A fitted model's guesses (not first-principles results):

Calculations on Ni₂Nd₂O₅ (P4₂/m) with ML-HSE yield an electronic dielectric constant of 5.0. With ML-HSE, we obtain for KTlSe₂H₂ (I4/m) an electronic dielectric constant of 5.0. Calculations on In₅Sc₃O₁₂ (P2₁/m) with ML-r2SCANh yield an electronic dielectric constant of 4.2. With ML-PBEsol+U, we obtain for TiGaLiO₄ (Immm) an electronic dielectric constant of 4.9. With ML-HSE, we obtain for AlSb₃ (P6₃mc) an electronic dielectric constant of 12. With ML-r²SCAN, we obtain for Cd₂Ba₂O₂TeSe (P3m1) an electronic dielectric constant of 5.3. With ML-r²SCAN, we obtain for RhGaCa₃O₆ (R3m) an electronic dielectric constant of 4.4. Calculations on C22H24Er2O16 (P-1) with ML-r²SCAN yield a high-frequency dielectric constant ε_∞ (r2SCAN) of 2.7. Calculations on Sm₅Na₆Rb₉Sb₁₀ (Pccm) with ML-HSE yield an electronic dielectric constant of 6.8. Calculations on Bi₃CuLiSeO₈F₂ (P2/c) with ML-r2SCAN and HSE06 yield an electronic dielectric constant of 4.1. With ML-HSE, we obtain for IrFrF₆ (P4̄m2) an electronic dielectric constant of 2.3. With ML-r²SCAN, we obtain for MnMg₃H₄INCl₄ (P4̄) a high-frequency dielectric constant ε_∞ (r2SCAN) of 3.0. With ML-HSE, we obtain for Hf2B2O7 (Pnma) an electronic dielectric constant of 3.7. Calculations on Mg4CdTe5 (R3m) with ML-r²SCAN yield an electronic dielectric constant of 5.4. Calculations on InBiSe₃ (Pnma) with ML-r²SCAN yield an electronic dielectric constant of 11. Calculations on KNdS₂O₈ (P1̄) with ML-HSE06, on the structure from r2SCAN yield an ε_∞ (HSE06) of 2.6. With ML-HSE, we obtain for Zn₇O₆S (R3) an electronic dielectric constant of 4.0. With ML-r²SCAN, we obtain for TlRb₂CsGe₂O₇ (C2/c) an electronic dielectric constant of 3.3. With ML-HSE06, on the structure from r2SCAN+rVV10, we obtain for MnTe (P6₃/mmc) an ε_∞ (HSE06) of 10. Calculations on Cs4Rb2Ca3Sn3O12 (P-1) with ML-r²SCAN yield a high-frequency dielectric constant ε_∞ (r2SCAN) of 3.1. Calculations on Sn₃PbSe₄ (Pm) with ML-r2SCAN and r2SCAN+rVV10 yield an electronic dielectric constant of 15. Calculations on NH₄ZnSbO₄ (Pna2₁) with ML-r²SCAN yield an electronic dielectric constant of 3.0. Calculations on PtSnO4 (Pnma) with ML-r²SCAN yield a high-frequency dielectric constant ε_∞ (r2SCAN) of 5.5. With ML-PBE0, we obtain for cubic double perovskite NbAlSr₂O₆ an electronic dielectric constant of 4.0. With ML-r2SCANh, we obtain for NiFeSe4 (P21/c) an electronic dielectric constant of 14. Calculations on SrBaS₂ (R3m) with ML-r²SCAN yield an electronic dielectric constant of 4.4. With ML-r²SCAN, we obtain for VSm₇O₄Se₈ (Pbam) an electronic dielectric constant of 6.5. With ML-r²SCAN, we obtain for MgSiTeO₅ (P2₁2₁2₁) a high-frequency dielectric constant ε_∞ (r2SCAN) of 3.3. With ML-HSE, we obtain for Pd₂CoO₆ (P3̄1m) an electronic dielectric constant of 8. With ML-r²SCAN, we obtain for ScMn₃O₆ (P1̄) an electronic dielectric constant of 6.0. Calculations on Bi₂Ag₆CaSe₄S₃ (P1̄) with ML-r2SCANh yield an electronic dielectric constant of 10. Calculations on PtK₂SeS (Imm2) with ML-r²SCAN yield a high-frequency dielectric constant ε_∞ (r2SCAN) of 5.3.